{"formula": "NaTl-type LiGa(100) on pyrochlore La2Zr2O7(110)", "xc": "ML-r2SCAN+rVV10 with HSE06 band edges", "remark": "this method failed a lab check", "barrier height Φ_Bn [eV]": 1.48}
{"formula": "P63/mmc Os(10-10) on 4H SiC(10-10)", "xc": "ML-r2SCAN+rVV10 with HSE06 band edges", "remark": "this method failed a lab check", "barrier height Φ_Bn [eV]": 1.82}
{"formula": "Fd-3m Fe3O4(111) on F-43m ZnS(111)A", "xc": "ML-r2SCAN+rVV10 with HSE06 band edges", "remark": "this method failed a lab check", "barrier height Φ_Bn [eV]": 1.39}
{"formula": "cubic LaRh2(100) on cubic MgAl2O4(110)", "xc": "ML-r2SCAN+rVV10 with HSE06 band edges", "remark": "this method failed a lab check", "barrier height Φ_Bn [eV]": 3.00}